A (0 1 0)-oriented surface of Mo-Rh-Ir compound Mo₂RhIr (space group P2/m) was studied in ML-r²SCAN, where its work function equals 4.78 eV. lithium fluoride (space group C2) was studied in ML-r2SCAN+rVV10, where its bulk modulus equals 62 GPa. BaPtAs (barium platinum arsenide) (space group Pmma) was studied in ML-r²SCAN (remark: without LO-TO splitting), where its highest zone-center phonon frequency equals 229 cm⁻¹. a-Ge₄₅Se₃₃Sb₂₂ was studied in an ML model of a learned potential, where its density equals 5.06 g/cm³. Within an ML model of a learned potential, a-Se₈₈Te₁₂ is found to have a density of 4.33 g/cm³. Within an ML model of the study of adsorption in HSE06 (starting from r2SCAN's structures), a (1 0 0)-oriented surface of Mo-Pd-Al compound MoPd₅Al₆ (space group Immm) is found to have an adsorption energy of Cl by HSE06 of -1.35 eV. Within ML-HSE06, the point defect Oᵢ in calcium hydroxide (space group P3̄m1) (remark: further charges may be stable) is found to have a transition level above valence band (+1/0) of 0.92 eV. a Pt(001)/LiTaO₃(112̄0) stack was studied in ML-r2SCAN+rVV10 (remark: this method failed a lab check), where its work of separation equals 1.40 J/m². Tl2ZrBr6 (space group R-3) was studied in ML-r2SCAN+rVV10, where its shear modulus equals 7.6 GPa. Ni1 S3 Si1(0 0 1) surface (space group C2/m) (from the bulk band edges) was studied in ML-r2SCAN+rVV10, where its ionization potential equals 6.07 eV. Within ML-r2SCAN+rVV10 with HSE06 band edges, a NiAl(110)/NaCl(110) stack is found to have an electron barrier of 3.05 eV. NaCd₂F₅ (sodium cadmium fluoride) (space group Cmcm) was studied in ML-r²SCAN, where its bulk modulus equals 61 GPa. a tetragonal PtS(100)/cubic Cu₃NbS₄(100) junction was studied in ML-r2SCAN+rVV10 (remark: this method failed a lab check), where its work of separation equals 1.22 J/m². Within ML-r²SCAN, the neutral point defect V_Ho in SrHo₂PdO₅ (strontium holmium palladium oxide) (space group P4/mbm) (Ho-rich) is found to have a formation energy of 11.55 eV. Within ML-r2SCAN+rVV10, a Co(0001)/SrMoO₄(001) stack (remark: this method failed a lab check) is found to have a work of separation of 0.85 J/m². Within ML-r²SCAN, CaAcTcN₄ (calcium actinium technetium nitride) (space group P2₁/m) is found to have a predicted band gap of 2.14 eV. a-B₂O₃–SiO₂–Y₂O₃ (29.7 mol% B₂O₃, 55.1 mol% SiO₂, 15.2 mol% Y₂O₃) was studied in ML-r2SCAN with HSE06's shift (remark: a learned potential made the glass; this method failed a lab check), where its predicted Tauc gap equals 6.76 eV. Within ML-r2SCAN+rVV10, averaged at 300 K, Bi2HfO4Te (space group P21/c) is found to have a mean hole mass of 0.51 mₑ. Within ML-HSE06, AuGaP (space group C2/m) is found to have a predicted band gap of 0.00 eV. A neutral N vacancy in SrZr4N6 (space group P2/m) (N-rich) was studied in ML-r²SCAN, where its formation energy equals 2.84 eV. single-layer PbI₂/Ca₂N was studied in ML-r2SCAN+rVV10 with HSE06 band edges (remark: this method failed a lab check), where its electron barrier equals 0.85 eV. the cubic SrF₂(110)/tetragonal CuAlS₂(110) interface was studied in ML-r2SCAN+rVV10 with HSE06 band edges, where its valence offset (film less substrate) equals -4.81 eV. Within ML-HSE06, C16H15N3O5 (space group C2/m) is found to have a predicted band gap of 3.07 eV. single-layer Bi₂Se₃/Au(110) was studied in ML-r2SCAN+rVV10, where its unrelaxed work of separation equals 0.82 J/m². The neutral point defect V_Gd in Gd₂CdMnO₆ (gadolinium cadmium manganese oxide) (space group R3̄) (Gd-rich) was studied in ML-r2SCAN+U, where its formation energy equals 13.05 eV. As1 Cr6 N2 Ni3 (space group P4̄2m) was studied in ML-r²SCAN, where its plasma frequency equals 1.66 eV. Cu2Sb on β-Ga2O3(-201) was studied in ML-r²SCAN, where its interface energy equals 1.18 J/m². a-In₂O₃-SrO (molar ratio 92.3:7.7) was studied in ML-r²SCAN (remark: a learned potential made the glass), where its static dielectric constant equals 15.8. an YCu₂/α-Ga₂O₃(0001) Schottky contact was studied in ML-r²SCAN, where its interface energy equals -4.16 J/m². PZT 80/20 (space group Cm) was studied in ML-HSE06, where its predicted band gap equals 4.04 eV. Within ML-HSE06, a-Te₅₅Sb₃₀Si₁₁Se₄ (remark: a learned potential made the glass) is found to have a predicted gap without tail states of 1.46 eV. a Ni₄B₃/Si(001) Schottky contact, with Be segregation was studied in ML-r2SCAN with HSE06 band edges (remark: this method failed a lab check), where its electron barrier equals 0.55 eV.